rhombohedral Be₅VSi₂ (R3̄m)
functional: ML-r2SCAN meta-GGA
Debye temp.: 915 K

ThCo2Si2 (I4/mmm)
functional: ML-r2SCAN meta-GGA
Debye temp.: 436 K

Gd9Fe4Ni15Po3As7 (P-3m1)
functional: ML-r2SCAN meta-GGA
Debye temp.: 270 K

tetragonal Ti₂SiSb₃ (P4̄m2)
functional: ML-r2SCAN meta-GGA
Debye temp.: 395 K

orthorhombic Ru₄Mn₄Ti₃ (Immm)
functional: ML-r2SCAN meta-GGA
Debye temp.: 443 K

orthorhombic Sn₇Mg₇La₁₄As₄S₄₁ (Cmc2₁)
functional: ML-r²SCAN+rVV10
Debye temp.: 292 K

monoclinic AuPdMo (Cm)
functional: ML-r2SCAN meta-GGA
Debye temp.: 290 K

Ca3Ba2Au4 (R3m)
functional: ML-r2SCAN meta-GGA
Debye temp.: 138 K

LiAlMo4O8 (F-43m)
functional: ML-r²SCAN+U
Debye temp.: 456 K

triclinic rubidium hexafluorophosphate (RbPF₆) (P1)
functional: ML-r2SCAN meta-GGA
Debye temp.: 200 K

tetragonal Ce₂Sr₃O₇ (I4/mmm)
functional: ML-r2SCAN meta-GGA
Debye temp.: 395 K

orthorhombic Nb₅P₃ (Pnma)
functional: ML-r2SCAN meta-GGA
Debye temp.: 491 K

SrAuSc6 (Cmcm)
functional: ML-r2SCAN meta-GGA
Debye temp.: 271 K

tetragonal TiPdZr₆ (I4/mmm)
functional: ML-r2SCAN meta-GGA
Debye temp.: 285 K

trigonal IrPdMgO₆ (P3̄1c)
functional: ML-r²SCAN+U
Debye temp.: 464 K

orthorhombic ZnDy₄Ti (Pmma)
functional: ML-r2SCAN meta-GGA
Debye temp.: 203 K

cubic Cu₉Zn₆Mg₅Te₂₀ (P4̄3m)
functional: ML-r2SCAN meta-GGA
Debye temp.: 176 K

HgCdS2 (I-42d)
functional: ML-r²SCAN+rVV10
Debye temp.: 176 K

trigonal Al₆NbLaB₇ (P3̄m1)
functional: ML-r2SCAN meta-GGA
Debye temp.: 725 K

orthorhombic Ga₅SnSc₆ (Cmmm)
functional: ML-r2SCAN meta-GGA
Debye temp.: 291 K

orthorhombic PdFeAg₂Se₄ (Pmn2₁)
functional: ML-r²SCAN+rVV10
Debye temp.: 148 K

AlInIr2 (C2/m)
functional: ML-r2SCAN meta-GGA
Debye temp.: 311 K

Ca2PdPtGa4 (Amm2)
functional: ML-r2SCAN meta-GGA
Debye temp.: 266 K

HfSi4MoW4 (P4/mbm)
functional: ML-r2SCAN meta-GGA
Debye temp.: 437 K